These calculated values have been blurred a little, so none is exact.

The approximate HSE06 hybrid DFT data give the top of the highest hop in which the guest moves for vacancy-assisted diffusion of substitutional B on Ge sites in diamond-cubic Ge (q = -2, unpaired electrons: 1) (remark: The search reached its limit of time before it had tried every likely hop, so a lower path is likelier than usual; At the lowest form or the saddle a carrier is only weakly bound, and spreads over much of the supercell) as 2.12 eV.
The approximate HSE06 hybrid DFT result for the top of the highest hop in which the guest moves of vacancy-assisted diffusion of substitutional As on Si sites in 3C-SiC (q = 0, unpaired electrons: 1) is about 5.04 eV.
[approximate r2SCAN meta-GGA] The top of the highest hop in which the guest moves for vacancy-assisted diffusion of substitutional S on O sites in tetragonal SnO (q = +2) is 0.17 eV.
The top of the highest hop in which the guest moves that approximate r2SCAN meta-GGA assigns to Pt migration by the vacancy mechanism in ZrN (Fm-3m, rock-salt, on Zr's site, paired with a vacancy of Zr) is about 3.85 eV.
Estimated top of the highest hop in which the guest moves for vacancy-assisted diffusion of substitutional N on As sites in zinc-blende AlAs (q = -1) (approximate r2SCAN meta-GGA): 1.97 eV.
In the case of Be migration by the vacancy mechanism in MgO (Fm-3m, rock-salt, on Mg's site, paired with a vacancy of Mg, charge -2), the top of the highest hop in which the guest moves from approximate HSE06 hybrid DFT is about 0.18 eV.
The top of the highest hop in which the guest moves that approximate r2SCAN meta-GGA assigns to S migration by the vacancy mechanism in SnO2 (P42/mnm, rutile, on O's site, paired with a vacancy of O, charge +2) is about 2.1 eV.
Result for vacancy-assisted diffusion of substitutional Ge on C sites in diamond-cubic C (q = -2), approximate HSE06 hybrid DFT level, top of the highest hop in which the guest moves: 8.5 eV.
If you need the top of the highest hop in which the guest moves for Al migration by the vacancy mechanism in ZrN (Fm-3m, rock-salt, on Zr's site, paired with a vacancy of Zr) (remark: The lowest form has the vacancy as far from the guest as the definition allows, so they may repel, and be kept together only by the definition), approximate r2SCAN meta-GGA gives 1.39 eV.
The top of the highest hop in which the guest moves that approximate r2SCAN meta-GGA assigns to vacancy-assisted diffusion of substitutional Li on Zn sites in zinc-blende ZnS (q = -3) (remark: The guest and the vacancy have formal charges of one sign, so they may repel, and be kept together only by the definition) is 0.60 eV.
Approximate HSE06 hybrid DFT | vacancy-assisted diffusion of substitutional Sn on Ga sites in zinc-blende GaSb (q = -2) | top of the highest hop in which the guest moves | about 2.12 eV
In the approximate HSE06 hybrid DFT description of vacancy-assisted diffusion of substitutional Y on Al sites in wurtzite AlN (q = -3), the top of the highest hop in which the guest moves is about 0.51 eV.
For vacancy-assisted diffusion of substitutional Zn on Ru sites in hcp Ru, approximate r2SCAN meta-GGA gives the top of the highest hop in which the guest moves as about 0.92 eV.
Next is F migration by the vacancy mechanism in HfO2 (Pca21, polar orthorhombic, on O's site, paired with a vacancy of O, charge +3) (remark: The guest and the vacancy have formal charges of one sign, so they may repel, and be kept together only by the definition), where approximate HSE06 hybrid DFT puts the top of the highest hop in which the guest moves at about 1.24 eV.
Using approximate r2SCAN meta-GGA, we find that the top of the highest hop in which the guest moves for Nb migration by the vacancy mechanism in GeO2 (P42/mnm, rutile, on Ge's site, paired with a vacancy of Ge, charge -3) is about 3.0 eV.
What does approximate HSE06 hybrid DFT give for the top of the highest hop in which the guest moves of C migration by the vacancy mechanism in BeO (P63mc, wurtzite, on O's site, paired with a vacancy of O, charge -2) (remark: At the highest saddle the closed shell isn't the lowest electronic state)? about 5.41 eV.
We report the approximate HSE06 hybrid DFT top of the highest hop in which the guest moves for vacancy-assisted diffusion of substitutional F on O sites in monoclinic ZrO2 (q = +3) (remark: The guest and the vacancy have formal charges of one sign, so they may repel, and be kept together only by the definition) as about 0.7 eV.
